# ML estimates for known or invented materials (not first-principles results)

ML-r2SCAN+rVV10 with HSE06 band edges gives Co(0001) on LaAlO3(10−10) (rhombohedral perovskite structure) a Schottky barrier Φ_n of 1.91 eV.
ML-r2SCAN gives Ca in Ni at 900 K a free energy of solute segregation to grain boundaries of -1.58 eV.
ML-r2SCAN predicts that the (101̄) face of double perovskite Ca₂ScNbO₆ (from the bulk band edges) has a valence band maximum below the vacuum level of 6.62 eV.
ML-HSE06 gives the (010) face of Al2 F6 Mg1 in C2/c (from the bulk band edges) a valence band maximum below the vacuum level of 8.07 eV.